Output of a DFT surrogate for real and hypothetical materials:

compound, method, remark, result
BaSnO3/Ba0.5Sr0.5HfO3 on BiLuO3(001), an ML model of a dielectric-dependent hybrid+SOC, this method failed a lab check, VBO (BaSnO3 relative to Ba0.5Sr0.5HfO3) -0.07 eV
β-Al1.5Ga0.5O3/β-AlIn0.5Ga0.5O3 on β-Ga2O3(010), an ML model of a dielectric-dependent hybrid+SOC, this method failed a lab check, VBO (β-Al1.5Ga0.5O3 relative to β-AlIn0.5Ga0.5O3) -0.07 eV
NaTaO3/KTaO3 on LaScO3(001), an ML model of a dielectric-dependent hybrid+SOC, this method failed a lab check, VBO (NaTaO3 relative to KTaO3) 0.01 eV
LaAlO3/YScO3 on GdScO3(001), an ML model of a dielectric-dependent hybrid+SOC, this method failed a lab check, VBO (LaAlO3 relative to YScO3) 0.09 eV